Estimated by a model fitted to DFT

[estimated r2SCAN] Ga2O3 (space group C2/m), -1 state of Re(Ga) diffusing via V(Ga), β-phase: migration barrier = 2.95 eV
[ML-estimated r2SCAN] Al2O3 (space group R-3c), Ag on interstitial sites in charge state 0, corundum: activation energy for migration = 1.32 eV
[ML-predicted HSE06] monoclinic ZrO2, La_Zr-Cl_i pair: binding energy of the pair in charge state -1 = 0.54 eV
[estimated r2SCAN] In2O3, P_In-V_In pair carrying total charge -1, bixbyite: migration enthalpy = 3.29 eV
[ML-predicted HSE06] cubic BAs (space group F-43m), nearest-neighbour configuration of Ga occupying one B site and an extra Li atom between lattice sites: neutral complex dissociation energy = 0.19 eV
[ML-estimated HSE06 hybrid DFT] 4H-SiC, complex of interstitial Li and a substitutional vanadium impurity at the Si site: binding energy (positive if they attract) (vanadium_Si(0) + Li_i(+1) → vanadium_Si–Li_i(+1)) = 0.53 eV
[ML-HSE06] zinc-blende InP (space group F-43m), Ta at a site normally held by In and one Ti atom in place of a host In atom side by side: reaction energy gain for Ta_In(+2) + Ti_In(+1) → Ta_In–Ti_In(+3) = -0.55 eV
[surrogate HSE06] α-quartz SiO2 (space group P3221), Hf on the Si site beside a Ba_Si substitution: charge-conserving binding energy for Ba_Si(-2) + Hf_Si(0) → Ba_Si–Hf_Si(-2) = 0.23 eV
[surrogate HSE06] monoclinic HfO2 (space group P21/c), complex of a Ta_Hf substitution and a Ni_i interstitial: pair binding energy (Ta_Hf(-1) + Ni_i(0) → Ta_Hf–Ni_i(-1)) = 0.58 eV
[ML-estimated HSE06] α-GaN, complex of C on the N site and Hf on the Ga site: neutral-state association energy = 2.91 eV
[surrogate HSE06] alpha-quartz GeO2 (space group P3121), Br on O's site next to interstitial Mn: energy gain upon Br_O(+1) + Mn_i(0) → Br_O–Mn_i(+1) = 0.32 eV
[estimated HSE06] zinc-blende GaAs (space group F-43m), La_Ga-V_Ga pair: energy released by the reaction La_Ga(0) + v_Ga(0) → La_Ga–v_Ga(0) = 0.66 eV